Within ML-r²SCAN+rVV10, Al4SiAs2Te in #82 is found to have a modulus of rigidity (G) of 38 GPa.
Within ML-r²SCAN+rVV10 with HSE06 band edges, a film of Ti5Te4 (110) on NaAlF4 (010) (remark: this method failed a lab check) is found to have a Schottky barrier Φn of 2.7 eV.
SrAu5Al in #119 was studied in ML-r²SCAN, where its plasma frequency equals 4.6 eV.
Sn2TiO6(111) surface in #60 was studied in ML-r²SCAN+rVV10, where its surface energy equals 1.6 J/m².